Calculated results with some random noise added

With approximate HSE06, we obtain for C on O's site next to C on O's site in HfO2 (Pca21) (remark: a level of C_O–C_O may be missing) a transition level above valence band (0/-1) of 4.42 eV.
With approximate HSE06, we obtain for Sc on Si's site next to a vacancy of C in 4H-SiC (P63mc) a binding energy (positive if they attract) (Sc_Si(-1) + v_C(-1) → Sc_Si–v_C(-2)) of 2.06 eV.